ML-r2SCAN meta-GGA gives amorphous Co59Cr26Zr15 (remark: a learned potential made the glass) a density of 7.8 g/cm³. ML-r2SCAN meta-GGA gives Y4CdON4 (space group I4/mmm, tetragonal) a formation energy of -1.9 eV/atom. ML-r²SCAN+rVV10 gives Ca0.59Si0.41O1.079N0.221 glass (remark: a learned potential made the glass) a Young's modulus of 85 GPa. ML-r2SCAN meta-GGA predicts that the (100) surface of Mg2TaIrSbO8 (space group C2) has an ionization potential of 4.5 eV.